Properties predicted by machine learning for materials that may not exist.

[ML-r2SCAN+rVV10] CuNaSe (space group No. 129): hole mass = 0.8 m_e
[ML-r2SCAN] Sn4Au3Sr2Ge (space group No. 36): bulk modulus = 62 GPa
[ML-r2SCAN+U+rVV10] SbTi2O5 (space group No. 123): formation energy = -2.6 eV/atom
[ML-HSE06] Ac2YCs3O6 (space group No. 12): predicted band gap = 3.8 eV
[ML-r2SCAN] phenakite-type lithium zinc phosphate(0001), from the bulk band edges: ionization potential = 6.9 eV
[ML-r2SCAN+rVV10] ordered Y4Sb2.25As0.75Pb (space group No. 121): bulk modulus = 67 GPa
[ML-r2SCAN+U] MnNa2GeO4 (space group No. 31): formation energy = -2.0 eV/atom
[ML-r2SCAN] SnIn2Tm (space group No. 123): plasma frequency = 6.8 eV